Output of a DFT surrogate for materials that may not exist.

When Pd2CuTi(112) surface (I4/mmm) is calculated with ML-BEEF-vdW, on RPBE's structures, the E_ads(H) from BEEF-vdW is -0.34 eV.